hexagonal Sr3GaN3 (0001)/cubic PbS (111) stack / ML-r2SCAN+rVV10 (remark: this method failed a lab check) / work of separation per unit area 0.77 J/m2
P63/mmc Cd(0001) on P63/mmc La(0001) / ML-r2SCAN+rVV10 (remark: this method failed a lab check) / work of separation per unit area 1.83 J/m2
Fm-3m LaSb(100) on Pm-3m BaZrO3(110) / ML-r2SCAN+rVV10 (remark: this method failed a lab check) / work of separation per unit area 0.95 J/m2
cubic CaS (100)/cubic ZrCoBi (110) stack / ML-r2SCAN+rVV10 (remark: this method failed a lab check) / work of separation per unit area 0.87 J/m2
tetragonal In (101)/cubic CaTe (100) stack, coincidence cell 2 / ML-r2SCAN+rVV10 (remark: this method failed a lab check) / work of separation per unit area 0.48 J/m2
cubic Cu (100)/rhombohedral NaLuS2 (10-14) stack, coincidence cell 2 / ML-r2SCAN+rVV10 (remark: this method failed a lab check) / work of separation per unit area 1.05 J/m2
hexagonal Li3As (0001)/tetragonal BaO2 (001) stack, coincidence cell 2 / ML-r2SCAN+rVV10 (remark: this method failed a lab check) / work of separation per unit area 0.74 J/m2
C2/m Gd3BiO3(100) on P2/c ScNbO4(010) / ML-r2SCAN+rVV10 (remark: this method failed a lab check) / work of separation per unit area 1.24 J/m2
cubic ZrOS (110)/cubic BaSnO3 (100) stack / ML-r2SCAN+rVV10 (remark: this method failed a lab check) / work of separation per unit area 1.44 J/m2
R-3m Sr3V2O8(0001) on Pnma GeSe(100), fit 2 / ML-r2SCAN+rVV10 (remark: this method failed a lab check) / work of separation per unit area 0.39 J/m2
cubic Nb (110)/cubic HoNiSb (110) stack / ML-r2SCAN+rVV10 (remark: this method failed a lab check) / work of separation per unit area 2.94 J/m2
Pnma SrZnO2(100) on Fm-3m Au(110), fit 4 / ML-r2SCAN+rVV10 (remark: this method failed a lab check) / work of separation per unit area 1.30 J/m2
cubic TiN (100)/orthorhombic ScAlO3 (110) stack, coincidence cell 3 / ML-r2SCAN+rVV10 (remark: this method failed a lab check) / work of separation per unit area 1.37 J/m2
tetragonal Mo3B2 (100)/tetragonal BaTe2 (100) stack / ML-r2SCAN+rVV10 (remark: this method failed a lab check) / work of separation per unit area 2.28 J/m2
orthorhombic AuSn4 (010)/rhombohedral Sb (0001) stack / ML-r2SCAN+rVV10 (remark: this method failed a lab check) / work of separation per unit area 0.54 J/m2
hexagonal Zr (0001)/trigonal CaSb2O6 (10-12) stack / ML-r2SCAN+rVV10 (remark: this method failed a lab check) / work of separation per unit area 5.44 J/m2